Learned estimates of DFT results (not simulated directly)

At the ML-r2SCAN with HSE06 band edges level, Nb3Au2 on an InGaP2(001) substrate (remark: this method failed a lab check) shows an n-type SBH of 0.81 eV.

At the ML-r2SCAN with HSE06 band edges level, ZrH on a β-Ga2O3(100) substrate (remark: this method failed a lab check) shows an n-type SBH of 0.19 eV.

According to ML-r2SCAN with HSE06 band edges, CaGe2 on a H-terminated diamond(100) substrate (remark: this method failed a lab check) has an n-type SBH of 3.94 eV.

At the ML-r2SCAN with HSE06 band edges level, YRh on AlP(110) (remark: this method failed a lab check) shows an n-type SBH of 0.53 eV.

According to ML-r2SCAN with HSE06 band edges, ScNi on a Ga2AsP(110) substrate (remark: this method failed a lab check) has an n-type SBH of 0.86 eV.

According to ML-r2SCAN with HSE06 band edges, LaGa2 on a H-terminated diamond(111) substrate (remark: this method failed a lab check) has an n-type SBH of 3.62 eV.

At the ML-r2SCAN with HSE06 band edges level, La3Sn7 on a Si(110) substrate (remark: this method failed a lab check) shows an n-type SBH of 0.63 eV.

At the ML-r2SCAN with HSE06 band edges level, Hf2Pd on a BP(001) substrate (remark: this method failed a lab check) shows an n-type SBH of 0.82 eV.

According to ML-r2SCAN with HSE06 band edges, ScIn3 on diamond(001) (remark: this method failed a lab check) has an n-type SBH of 4.17 eV.

According to ML-r2SCAN with HSE06 band edges, BeCu on a Ge(100) substrate (remark: this method failed a lab check) has an n-type SBH of 0.59 eV.

At the ML-r2SCAN with HSE06 band edges level, LaPt2 on AlGaN2(000-1) (remark: this method failed a lab check) shows an n-type SBH of 2.76 eV.

According to ML-r2SCAN with HSE06 band edges, Ni3Si on a diamond(100) substrate (remark: this method failed a lab check) has an n-type SBH of 4.53 eV.

At the ML-r2SCAN with HSE06 band edges level, VIr3 on a c-BN(001) substrate (remark: this method failed a lab check) shows an n-type SBH of 3.56 eV.

At the ML-r2SCAN with HSE06 band edges level, ScZn on a Ge(111) substrate (remark: this method failed a lab check) shows an n-type SBH of 0.34 eV.

At the ML-r2SCAN with HSE06 band edges level, Ag3Sn on a Si(100) substrate (remark: this method failed a lab check) shows an n-type SBH of 0.59 eV.

According to ML-r2SCAN with HSE06 band edges, CoZn13 on a GaN(0001) substrate (remark: this method failed a lab check) has an n-type SBH of 1.07 eV.